# Surrogate-model predictions for possibly hypothetical materials (not simulated directly)

Within ML-HSE06 hybrid DFT, LiPbGeRhO6 (space group R3, #146) is found to have a predicted E_gap of 1.65 eV.
Within ML-HSE06 hybrid DFT, Na4Ba3P4 (space group Immm, #71) is found to have a predicted E_gap of 0.89 eV.
BiSnF5 (space group P2_1/c, #14) was studied in ML-HSE06+D3, where its predicted E_gap equals 4.44 eV.
C26H36Nb2O6P2 (space group P-1) was studied in ML-HSE06 hybrid DFT, where its predicted E_gap equals 3.82 eV.
Within ML-HSE06 hybrid DFT, Sr3PdNb2O9 (space group P-3m1, #164) is found to have a predicted E_gap of 2.64 eV.
Within ML-evGW0, Li11Mg2Sc5In6O24 (space group C2/m, #12) is found to have a predicted E_gap of 6.06 eV.
Within ML-HSE06 hybrid DFT, Ho6NiBi2Pd2S8 (space group C2/m, #12) (remark: 4f levels left out) is found to have a predicted E_gap of 0.48 eV.
Within ML-HSE06 hybrid DFT, C12H8Cl4Si2 (space group Pmm2, #25) is found to have a predicted E_gap of 4.16 eV.
CsSc(SeO3)2 (space group P6_3mc, #186) was studied in ML-HSE06 hybrid DFT, where its predicted E_gap equals 5.75 eV.
Within ML-HSE06 hybrid DFT, GaGeCN (space group Pmm2, #25) is found to have a predicted E_gap of 1.86 eV.
Within ML-HSE06+D3, K2TaRuF11 (space group C2/c) is found to have a predicted E_gap of 3.01 eV.
Pb2Bi2S7 (space group Cc) was studied in ML-HSE06 hybrid DFT, where its predicted E_gap equals 1.55 eV.
Within ML-HSE06 hybrid DFT, cesium trivanadate (space group R-3m, #166) is found to have a predicted E_gap of 2.98 eV.
SrMg2CdTeSe3 (space group Pnnm, #58) was studied in ML-HSE06 hybrid DFT, where its predicted E_gap equals 2.50 eV.
Rb2MnSe3 (space group C2/c, #15) was studied in ML-HSE06 hybrid DFT, where its predicted E_gap equals 0.00 eV.
Within ML-GW (G0W0 from r2SCAN), BiNa2O2(PO4) (space group Cmcm, #63) is found to have a predicted E_gap of 4.63 eV.
C12H12Cl4P2O4 (space group C2/c, #15) was studied in ML-HSE06 hybrid DFT, where its predicted E_gap equals 4.59 eV.
Within ML-HSE06 hybrid DFT, Ce3PtZrO9 (space group Fmmm) is found to have a predicted E_gap of 1.92 eV.
Within ML-HSE06 hybrid DFT, Sr3HfSn2O9 (space group P-3m1) is found to have a predicted E_gap of 4.75 eV.
BaTi2Se5 (space group R3m) was studied in ML-HSE06 hybrid DFT, where its predicted E_gap equals 0.00 eV.
Within ML-HSE06+D3, CdSbO2I (space group I4mm, #107) is found to have a predicted E_gap of 2.15 eV.
Within ML-DD-r2SCANH with spin-orbit coupling, LaYO2(O2) (space group Pm) is found to have a predicted E_gap of 6.44 eV.
Cs2SnNa3S8 (space group R3m, #160) was studied in ML-HSE06 hybrid DFT, where its predicted E_gap equals 1.55 eV.
Rb3TlSc2S6 (space group P-3m1, #164) was studied in ML-HSE06 hybrid DFT, where its predicted E_gap equals 1.70 eV.
Within ML-HSE06 hybrid DFT, Ni3Cu13 (space group C2/m, #12) is found to have a predicted E_gap of 0.00 eV.
Within ML-HSE06 hybrid DFT, NaZnBWN4 (space group Pc, #7) is found to have a predicted E_gap of 3.53 eV.
Within ML-DD-r2SCANH with spin-orbit coupling, Li2Sr2O3 (space group I4/mmm, #139) is found to have a predicted E_gap of 6.00 eV.
Na9ScAl2F18 (space group R3m, #160) was studied in ML-HSE06 hybrid DFT, where its predicted E_gap equals 8.75 eV.
Ag3Sn2 (space group C2/m, #12) was studied in ML-HSE06 hybrid DFT, where its predicted E_gap equals 0.00 eV.
Within ML-HSE06 hybrid DFT, SrCuMnS3 (space group Cmcm, #63) is found to have a predicted E_gap of 0.00 eV.
Within ML-DD-RSH-CAM with spin-orbit coupling, Dy3(SeO3)4F (space group P6_3mc, #186) (remark: 4f levels left out) is found to have a predicted E_gap of 7.56 eV.
Within ML-HSE06 hybrid DFT, Pb7SiO16 (space group Immm) is found to have a predicted E_gap of 0.28 eV.